Estimates, from a fitted model

# ML-estimated volume per atom [Å^3]
InAsAu$_2$ | 20.3
GaAsH$_6$NO$_5$F | 9.44
NbRb$_7$N$_4$ | 25.9
AuCsO$_2$ | 23.7
Y$_2$Na$_7$CaB$_{15}$O$_{30}$ | 11.79
AsRu$_2$ | 14.13
NaO$_{11}$Pb$_3$Ti$_3$Tl | 13.75
Hg$_7$Na$_5$ | 25.2